Learned estimates of DFT results for known or invented materials

crystal	method	remark	estimated Tauc bandgap Eg [eV]
a-TeO2-GeO2-TiO2-Nb2O5 (32.8 mol% GeO2, 22.6 mol% TiO2 and 2.6 mol% Nb2O5, balance TeO2)	ML-r2SCAN with HSE06's shift	a learned potential made the glass; this method failed a lab check	3.85
amorphous Al2O3/MgO/La2O3-doped HfO2 (12.6 mol% Al2O3, 5.7 mol% MgO and 2.3 mol% La2O3)	ML-r2SCAN with HSE06's shift	a learned potential made the glass; this method failed a lab check	5.62
amorphous Ta6Te94	ML-r2SCAN with HSE06's shift	a learned potential made the glass; this method failed a lab check	0.55
amorphous B2O3/K2O-doped SiO2 (16.7 mol% B2O3 and 2.4 mol% K2O)	ML-r2SCAN with HSE06's shift	a learned potential made the glass; this method failed a lab check	8.01
amorphous Si74N26 oxynitride with 67% N	ML-r2SCAN with HSE06's shift	a learned potential made the glass; this method failed a lab check	4.37
amorphous Sb51Ge9Se24Te16	ML-r2SCAN with HSE06's shift	a learned potential made the glass; this method failed a lab check	0.47
a-HfO2-TiO2-SrO (21 mol% TiO2 and 10 mol% SrO, balance HfO2)	ML-r2SCAN with HSE06's shift	a learned potential made the glass; this method failed a lab check	4.41
amorphous Si50Zr32B18 oxide	ML-r2SCAN with HSE06's shift	a learned potential made the glass; this method failed a lab check	5.78
amorphous Ta2O5/Bi2O3-doped TiO2 (18.5 mol% Ta2O5 and 4.9 mol% Bi2O3)	ML-r2SCAN with HSE06's shift	a learned potential made the glass; this method failed a lab check	4.05
amorphous Si56P27Mg17 oxide	ML-r2SCAN with HSE06's shift	a learned potential made the glass; this method failed a lab check	7.23
amorphous Hf70Co30 oxynitride with 37% N	ML-r2SCAN with HSE06's shift	a learned potential made the glass; this method failed a lab check	3.24
a-TaOxNy (N/(N+O) = 0.3)	ML-r2SCAN with HSE06's shift	a learned potential made the glass; this method failed a lab check	3.46
amorphous Hf68Ti18Zr14 oxide	ML-r2SCAN with HSE06's shift	a learned potential made the glass; this method failed a lab check	4.36
a-Hf0.96Al0.04O1.98	ML-r2SCAN with HSE06's shift	a learned potential made the glass; this method failed a lab check	5.48
a-Te0.77Hf0.23O2	ML-r2SCAN with HSE06's shift	a learned potential made the glass; this method failed a lab check	3.68
a-Se29Si7Te64	ML-r2SCAN with HSE06's shift	a learned potential made the glass; this method failed a lab check	0.68